Machine-learning estimates, not calculations

[ML-HSE06 hybrid DFT] ordered Hf0.5Zr0.5O2 (Pc), W_Hf-P_Zr complex, an ordered alloy (remark: shallow levels aren't counted): transition level ε(4-/5-) measured from the VBM = 5.25 eV
[estimated r2SCAN meta-GGA] SnO (P4/nmm), Sb migration by the interstitial mechanism, tetragonal, charge +5: migration barrier = 1.54 eV
[ML-HSE06 hybrid DFT] bixbyite In2O3, In_i-Sn_In complex: complex binding energy (isolated defects minus complex) for Sn_In• + In_i••• ⇌ (Sn_In–In_i)•••• = -1.13 eV
[ML-predicted r2SCAN meta-GGA] SiC (F-43m), migration of the In interstitial, 3C, q=+1: migration barrier = 2.2 eV
[ML-r2SCAN meta-GGA] Si (Fd-3m), Si-vacancy-assisted migration of Si-site Sn, diamond-cubic, q=-2: migration barrier = 1.57 eV
[surrogate HSE06 hybrid DFT] 2H-WSe2 (P63/mmc), Na on W's site next to Re on W's site (remark: shallow levels aren't counted): transition level ε(0/-) measured from the VBM = 0.42 eV
[ML-predicted HSE06 hybrid DFT] low quartz (SiO2), Ga_Si-Cd_Si complex: complex binding energy (isolated defects minus complex) for Fermi energy at mid-gap = -1.39 eV
[ML-predicted HSE06 hybrid DFT] wurtzite GaN, Si_N-O_N complex: complex binding energy (isolated defects minus complex) for O_N• + Si_N× ⇌ (O_N–Si_N)• = 0.14 eV
[ML-predicted HSE06 hybrid DFT] InGaZnO4 (P2/m), interstitial H next to interstitial Li, an ordered alloy: complex binding energy (isolated defects minus complex) for H_i• + Li_i• ⇌ (H_i–Li_i)•• = -0.17 eV
[surrogate r2SCAN meta-GGA] Y2O3 (Ia-3), Y-vacancy-assisted migration of Y-site Na, bixbyite, q=-5: migration barrier = 2.33 eV
[surrogate r2SCAN meta-GGA] Ga2O3 (C2/m), migration of the W interstitial, β-phase, q=+2: migration barrier = 1.28 eV
[ML-estimated HSE06 hybrid DFT] zincblende CdTe (F-43m), P_Te-Fe_Cd complex: complex binding energy (isolated defects minus complex) for Fe_Cd× + P_Te′ ⇌ (Fe_Cd–P_Te)′ = 0.13 eV
[ML-HSE06 hybrid DFT] monoclinic ZrO2 (P2_1/c), W_Zr-Ta_Zr complex: complex binding energy (isolated defects minus complex) for Ta_Zr• + W_Zr•• ⇌ (Ta_Zr–W_Zr)••• = -0.18 eV
[ML-predicted r2SCAN meta-GGA] ZrN (Fm-3m), N-vacancy-assisted migration of N-site Pd, rock-salt: migration barrier = 3.61 eV
[ML-HSE06 hybrid DFT] diamond (C), Sn_C-Ca_C complex (remark: shallow levels aren't counted): transition level ε(2+/+) measured from the VBM = 0.61 eV
[ML-estimated HSE06 hybrid DFT] α-Al2O3 (R-3c), interstitial Cu next to interstitial H: complex binding energy (isolated defects minus complex) for neutral pair from neutral constituents = 4.07 eV